Estimates, from a fitted model

# ML-estimated thermal conductivity [W/(cm K)]; ML-estimated bulk modulus [GPa]; ML-estimated mean atomic volume [Å³]; ML-estimated heat of formation [eV/atom]
Cs4Ge9Se9 (P-1, triclinic), 0.0075 16 31.2 -0.60
LuNi4Ge2, 0.095 160 13.74 -0.56
ZrCoIn0.04Sn0.96 (F-43m, cubic), 0.052 130 18.21 -0.54
Ba0.5Sr1.5HfS4, 0.0107 63 25.7 -2.14
YbMn4P10, 0.066 130 14.40 -0.56
Nb2PdO6, 0.0500 160 11.76 -2.35
BaCdMoO4, 0.0237 100 14.80 -2.26
BaGeAs2, 0.0242 45 28.1 -0.68